Surrogate-model predictions

* cuprite (Cu2O), F at an interstitial site and a vacant O site on neighbouring sites: surrogate HSE06 binding energy, neutral complex from neutral partners 0.94 eV
* Si in Fd-3m, migration of interstitial aluminum, diamond-cubic, charge -1: ML-estimated r2SCAN migration barrier 0.86 eV
* wurtzite GaN in P63mc, Sn substituting for Ga in the first coordination shell of P occupying one Ga site: ML-predicted HSE06 (remark: shallow levels aren't counted) thermodynamic +3/+1 level above the valence band 2.35 eV
* cubic Y2O3 in Ia-3, Mn on Y's site next to P on Y's site: ML-predicted HSE06 (remark: shallow levels aren't counted) E(+1/-1) − E_VBM 3.93 eV
* monoclinic HfO2 in P21/c, Re on Hf's site next to W on Hf's site: ML-predicted HSE06 (remark: shallow levels aren't counted) position of the +4/+3 level above the VBM 2.17 eV
* bixbyite Sc2O3, complex of In on the Sc site and P on the O site: ML-predicted HSE06 binding energy associated with In_Sc(-2) + P_O(-1) → In_Sc–P_O(-3) 0.22 eV
* zinc-blende ZnSe, F_Se–V_Se complex [+3]: ML-predicted r2SCAN long-range migration barrier 1.46 eV
* 2H-MoS2 in P63/mmc, Fe on Mo's site next to interstitial Be: ML-predicted HSE06 Fermi-level-dependent binding energy at mid-gap 0.07 eV
* ZnS in F-43m, interstitially diffusing Te in charge state 0, zinc-blende: estimated r2SCAN migration barrier 0.68 eV
* wurtzite ZnO, K_i interstitial beside gallium replacing a zinc atom: ML-HSE06 binding energy of the complex formed via Ga_Zn(+1) + K_i(+1) → Ga_Zn–K_i(+2) -0.5 eV
* zinc-blende SiGe in F-43m, nearest-neighbor pair of an extra, interstitial Co atom and Sn substituting for Ge, an ordered alloy: ML-estimated HSE06 (remark: shallow levels aren't counted) ε(+1/0) − E_V 1.05 eV
* hexagonal La2O3, Nb atom at an interstitial site, q = +5: ML-r2SCAN hopping barrier for long-range diffusion 1.76 eV